{"compound": "tetragonal Ca2PoF2", "space_group": "I4/mmm", "method": "ML-r2SCAN shifted to the HSE06 gap", "direct absorption onset at α = 10 μm⁻¹ [eV]": 3.15}
{"compound": "orthorhombic LaP5O14", "method": "ML-r2SCAN shifted to the HSE06 gap", "direct absorption onset at α = 10 μm⁻¹ [eV]": 8.47}
{"compound": "cubic SrZnHfSnO6", "space_group": "F-43m", "method": "ML-r2SCAN shifted to the HSE06 gap", "direct absorption onset at α = 10 μm⁻¹ [eV]": 5.99}
{"compound": "Li5Pt2H9", "space_group": "I4/mcm", "method": "ML-r2SCAN shifted to the HSE06 gap", "direct absorption onset at α = 10 μm⁻¹ [eV]": 3.26}
{"compound": "KLaTi2O6", "space_group": "C2/c", "method": "ML-r2SCAN shifted to the HSE06 gap", "direct absorption onset at α = 10 μm⁻¹ [eV]": 5.94}
{"compound": "monoclinic Sr2(CN2)BrF", "space_group": "Cm", "method": "ML-r2SCAN shifted to the HSE06 gap", "direct absorption onset at α = 10 μm⁻¹ [eV]": 6.29}
{"compound": "monoclinic Sr3Al2P4", "space_group": "C2/c", "method": "ML-r2SCAN+rVV10 shifted to the HSE06 gap", "direct absorption onset at α = 10 μm⁻¹ [eV]": 2.94}
{"compound": "monoclinic Sb5H4BrClCuN", "space_group": "P21/c", "method": "ML-r2SCAN+rVV10 shifted to the HSE06 gap", "direct absorption onset at α = 10 μm⁻¹ [eV]": 2.02}
{"compound": "monoclinic Na3Cr(VO4)2", "space_group": "C2/m", "method": "ML-r2SCAN+U shifted to the HSE06 gap", "direct absorption onset at α = 10 μm⁻¹ [eV]": 4.58}
{"compound": "triclinic Bi4Mo2O11(O2)", "space_group": "P1", "method": "ML-r2SCAN shifted to the HSE06 gap", "direct absorption onset at α = 10 μm⁻¹ [eV]": 3.39}
{"compound": "rhombohedral Ra2CdRhO6", "space_group": "R3", "method": "ML-r2SCAN shifted to the HSE06 gap", "direct absorption onset at α = 10 μm⁻¹ [eV]": 1.53}
{"compound": "monoclinic Ba6Fe2Co3Ni14Ru3O34", "space_group": "C2/m", "method": "ML-r2SCAN+rVV10 shifted to the HSE06 gap", "direct absorption onset at α = 10 μm⁻¹ [eV]": 2.88}
{"compound": "rhombohedral PbAlV2O6", "space_group": "R3", "method": "ML-r2SCAN+U shifted to the HSE06 gap", "direct absorption onset at α = 10 μm⁻¹ [eV]": 1.99}
{"compound": "Tl3MnCl5", "space_group": "I4/mcm", "method": "ML-r2SCAN+rVV10 shifted to the HSE06 gap", "direct absorption onset at α = 10 μm⁻¹ [eV]": 4.57}
{"compound": "orthorhombic YPaGe2O8", "space_group": "Pnnm", "method": "ML-r2SCAN shifted to the HSE06 gap", "direct absorption onset at α = 10 μm⁻¹ [eV]": 5.64}
{"compound": "trigonal GdNiRuO6", "space_group": "P312", "method": "ML-r2SCAN+U shifted to the HSE06 gap", "direct absorption onset at α = 10 μm⁻¹ [eV]": 2.26}
{"compound": "Na2SrI2F2", "space_group": "I4/mmm", "method": "ML-r2SCAN shifted to the HSE06 gap+SOC", "direct absorption onset at α = 10 μm⁻¹ [eV]": 5.70}
{"compound": "KDyP4O12", "space_group": "C2/c", "method": "ML-r2SCAN shifted to the HSE06 gap", "direct absorption onset at α = 10 μm⁻¹ [eV]": 8.94}
{"compound": "triclinic Li3InF8", "space_group": "P1", "method": "ML-r2SCAN shifted to the HSE06 gap", "direct absorption onset at α = 10 μm⁻¹ [eV]": 4.73}
{"compound": "rhombohedral Ag3YSe3", "space_group": "R3c", "method": "ML-r2SCAN+rVV10 shifted to the HSE06 gap", "direct absorption onset at α = 10 μm⁻¹ [eV]": 2.73}
{"compound": "Ba2LuLi5S6", "space_group": "C2/m", "method": "ML-r2SCAN shifted to the HSE06 gap", "direct absorption onset at α = 10 μm⁻¹ [eV]": 4.34}
{"compound": "triclinic C10H9Mo2N3O8", "space_group": "P-1", "method": "ML-r2SCAN+rVV10 shifted to the HSE06 gap", "direct absorption onset at α = 10 μm⁻¹ [eV]": 3.99}
{"compound": "monoclinic SrEuBr4", "space_group": "P2/m", "method": "ML-r2SCAN+rVV10 shifted to the HSE06 gap", "direct absorption onset at α = 10 μm⁻¹ [eV]": 4.87}
{"compound": "orthorhombic MgSb8N14", "space_group": "Cmcm", "method": "ML-r2SCAN shifted to the HSE06 gap", "direct absorption onset at α = 10 μm⁻¹ [eV]": 3.40}
{"compound": "orthorhombic Ca3CoN3", "space_group": "Cmcm", "method": "ML-r2SCAN shifted to the HSE06 gap", "direct absorption onset at α = 10 μm⁻¹ [eV]": 1.88}
{"compound": "Rb8Cu2O3", "space_group": "C2/m", "method": "ML-r2SCAN+rVV10 shifted to the HSE06 gap", "direct absorption onset at α = 10 μm⁻¹ [eV]": 1.95}
{"compound": "monoclinic Sc2SiO5", "space_group": "P21/c", "method": "ML-r2SCAN shifted to the HSE06 gap", "direct absorption onset at α = 10 μm⁻¹ [eV]": 6.65}
{"compound": "triclinic NbTe3I", "space_group": "P-1", "method": "ML-r2SCAN+rVV10 shifted to the HSE06 gap", "direct absorption onset at α = 10 μm⁻¹ [eV]": 1.30}
{"compound": "monoclinic CsNaLi6I4Br4", "space_group": "P21/c", "method": "ML-r2SCAN+rVV10 shifted to the HSE06 gap", "direct absorption onset at α = 10 μm⁻¹ [eV]": 6.10}
{"compound": "trigonal PbScPuS6", "space_group": "P-31c", "method": "ML-r2SCAN shifted to the HSE06 gap", "direct absorption onset at α = 10 μm⁻¹ [eV]": 1.63}
{"compound": "TlCaReO5", "space_group": "Cmcm", "method": "ML-r2SCAN shifted to the HSE06 gap", "direct absorption onset at α = 10 μm⁻¹ [eV]": 4.28}
{"compound": "ScNNbO6", "space_group": "P42nm", "method": "ML-r2SCAN shifted to the HSE06 gap", "direct absorption onset at α = 10 μm⁻¹ [eV]": 2.88}